These calculated values have been blurred a little, so none is exact

alpha-aluminum oxide, defect pair of H in an interstitial position and H in an interstitial position (H_i–H_i)
functional: approximate HSE06
pair binding energy for (H_i-H_i) (q = 0) formed from H_i (q = -1) + H_i (q = +1) (> 0 is attractive): 3.05 eV

ferroelectric orthorhombic hafnia, defect pair of Ta at the Hf position and C at the O position (Ta_Hf–C_O)
functional: approximate HSE06
remark: C_O–Ta_Hf(+7) may not be converged; the host may rearrange around C_O–Ta_Hf(+5)
E(+7/+5) - E_VBM: 1.55 eV

silicon, defect pair of Co in an interstitial position and an Al substitutional (Co_i–Al_Si)
functional: approximate HSE06
pair binding energy for neutral pair from neutral constituents (> 0 is attractive): 1.55 eV

ordered Hf0.5Zr0.5O2 (space group Pc, No. 7), defect pair of Ta at the Hf position and N at the O position (Ta_Hf–N_O), alloy in an ordered configuration
functional: approximate HSE06
E_CBM - E(0/-1): 1.28 eV

bixbyite In2O3 (space group Ia-3), Zr on In's site next to a vacancy of In
functional: approximate HSE06
pair binding energy for neutral pair from neutral constituents (> 0 is attractive): 2.05 eV

beta-gallium(III) oxide, Ga-site vacancy (V_Ga)
functional: approximate HSE06
remark: the host may rearrange around v_Ga(-2); v_Ga can rearrange into a lower defect
E(-1/-2) - E_VBM: 2.31 eV

monoclinic zirconium dioxide (space group P21/c, No. 14), defect pair of La at the Zr position and Hf at the Zr position (La_Zr–Hf_Zr)
functional: approximate HSE06
E(0/-1) - E_VBM: 0.39 eV

diamond-cubic carbon (space group Fd-3m, No. 227), vanadium interstitial migration, q = +1
functional: approximate HSE06
3D migration barrier: 2.83 eV

anatase titania (space group I41/amd, No. 141), defect pair of H in an interstitial position and H in an interstitial position (H_i–H_i)
functional: approximate HSE06
pair binding energy for neutral pair from neutral constituents (> 0 is attractive): -0.06 eV

gallium(III) arsenide, defect pair of a Ga-on-As antisite and a Ga-on-As antisite (Ga_As–Ga_As)
functional: approximate HSE06
E_CBM - E(+1/0): 1.19 eV

cadmium telluride, defect pair of H in an interstitial position and As at the Te position (H_i–As_Te)
functional: approximate HSE06
pair binding energy for E_F at midgap (> 0 is attractive): 1.05 eV

4H-silicon carbide (space group P63mc, No. 186), defect pair of interstitial C and As at the Si position (C_i–As_Si)
functional: approximate HSE06
pair binding energy for (As_Si-C_i) (q = +1) formed from As_Si (q = +1) + C_i (q = 0) (> 0 is attractive): 0.09 eV